Estimates, from a fitted model

For each compound: ML-estimated room-temperature thermal conductivity [W/(cm K)]; ML-estimated volume per atom [Å³]; ML-estimated bulk modulus [GPa]; ML-estimated thermal expansion coefficient [10⁻⁶/K]
BaP3 = 0.0196 24.8 40.2 11.6
Cu3TaS3.94P0.06 = 0.0348 20.0 45.3 10.7
Mo0.7V0.3S2 = 0.174 17.29 59 9.6
K3GaAs2 = 0.0129 32.1 20.4 28.1
Ca3Eu2SO5 = 0.0389 16.09 104 10.7
Gd2.964Fe5Co0.036O12 = 0.0447 12.09 157 8.1
ZnSiAs0.1P1.9 = 0.157 19.13 93 5.6
SmTlS2 = 0.0120 26.7 45.9 15.2
NiCl = 0.131 17.87 32.4 23.7
DyNb3O9 = 0.0172 12.36 147 7.2
La1.57Sr0.43NiO4 = 0.0234 13.10 133 13.0
K3Sn2IO9 = 0.0361 13.96 94 16.9
Na2ZrTeO6 = 0.0373 11.91 138 10.3
Pr3Ga5O12 = 0.064 12.51 162 8.0
Cu0.27Sr0.73F2 = 0.0208 14.90 71 14.5
Na4Eu6S7O20 = 0.0317 14.22 61 16.2